Machine-learning estimates, not calculations

Compound  System  Method  Remark  Transition level above valence band (-1/-3) [eV]
α-quartz SiO2  P_Si-Sr_Si pair  ML-HSE06  shallow levels aren't counted  7.35